# Machine-learning estimates for possibly hypothetical materials (not simulated directly)

Y₂Au/β-Ga₂O₃(100) Schottky junction by ML-r2SCAN meta-GGA → areal energy density of the interface -5.41 J/m²
ScGe/Ga₂AsP(001) Schottky junction by ML-r2SCAN meta-GGA → areal energy density of the interface -0.26 J/m²
RhSi on CdS(10-10) by ML-r2SCAN meta-GGA → areal energy density of the interface 1.48 J/m²
MoSi₂/GaP(100) Schottky junction by ML-r2SCAN meta-GGA → areal energy density of the interface 1.86 J/m²
Lu/CdSe(10-10) Schottky junction by ML-r2SCAN meta-GGA → areal energy density of the interface -2.76 J/m²
NbPtSi/AlP(110) Schottky junction by ML-r2SCAN meta-GGA → areal energy density of the interface 1.28 J/m²
Ru/CdS(000-1) Schottky junction by ML-r2SCAN meta-GGA → areal energy density of the interface 1.16 J/m²
NbPt2 on H-terminated diamond(110) by ML-r2SCAN meta-GGA → areal energy density of the interface 1.29 J/m²
K/GaN(10-10) Schottky junction by ML-r2SCAN meta-GGA → areal energy density of the interface 1.45 J/m²
NbSi2 on In2AsP(110) by ML-r2SCAN meta-GGA → areal energy density of the interface 1.44 J/m²
PtIn₂/3C-SiC(100) Schottky junction by ML-r2SCAN meta-GGA → areal energy density of the interface 1.52 J/m²
Er₅Ga₃/AlGaSb₂(001) Schottky junction by ML-r2SCAN meta-GGA → areal energy density of the interface -0.53 J/m²
PdGe/CdZnTe₂(110) Schottky junction by ML-r2SCAN meta-GGA → areal energy density of the interface 0.80 J/m²
NbIr on Si(111), with segregated Pd by ML-r2SCAN meta-GGA → areal energy density of the interface -0.09 J/m²
Mo₂C/β-Ga₂O₃(010) Schottky junction by ML-r2SCAN meta-GGA → areal energy density of the interface 2.27 J/m²
Y₅Ge₃/4H-SiC(000-1) Schottky junction by ML-r2SCAN meta-GGA → areal energy density of the interface 1.56 J/m²